Machine-learning estimates, not calculations

HfO2 (hafnium oxide) (#29), complex formed by nitrogen on the oxygen site and an interstitial copper atom by ML-HSE => pairing energy ((N_O–Cu_i)[5-] formed from N_O[1-] + Cu_i[3-] + e⁻, > 0 is attractive) 0.06 eV
wurtzite gallium nitride (#186), complex formed by interstitial gallium and interstitial nitrogen by surrogate HSE => pairing energy ((Ga_i–N_i)[3+] formed from Ga_i[2+] + N_i[1+], > 0 is attractive) 1.03 eV